This document contains no calculations or measurements, only machine-learned estimates of what each named method would give. Some random noise has been added.

If you need the binding energy (energy released when two neutral defects form a neutral pair) for the nearest-neighbour configuration of the Bi_S substitutional defect and a vacancy on the S sublattice in monolayer MoS2, ML-HSE06 gives about 2.1 eV.
Entry for the first-neighbour pair formed by Pt at an interstitial site and the Br-on-O substitution in rhombohedral LaAlO3: ML-HSE06 binding energy (drop in energy from two distant neutral defects to one neutral pair) = 0.1 eV.
The ML-HSE06 value of the defect-pair binding energy (all species neutral, positive for attraction) for the Ni_i defect adjacent to the Fe-on-Zn substitution in ZnTe (F-43m) is 0.99 eV.
For the 1NN complex of vanadium substituting for Zn with substitutional Pt on the Zn site in zinc-blende ZnS, we find the ML-HSE06 neutral-pair binding energy to be about 2.2 eV.
The pair binding energy (neutral charge states, negative if unbound) that ML-HSE06 assigns to hexagonal La2O3 with Pt at an interstitial site sitting right next to an interstitial Cl atom is about 3.6 eV.
For reference, the ML-HSE06 defect-defect binding energy for Pt occupying one Mo site directly beside a single As atom replacing S in monolayer MoS2 (remark: all defects neutral) is about 0.96 eV.
Q: What is the ML-HSE06 pair binding energy (neutral charge states, negative if unbound) for a vacancy left by a missing O atom with a single S interstitial as its nearest neighbour in θ-Al2O3? A: 8.5 eV.
